formula & functional & interface spacing [angstrom] \\
\hline
calcium(001) bonded to C-terminated molybdenum monocarbide (0001) & ML-r2SCAN+rVV10 & 1.6 \\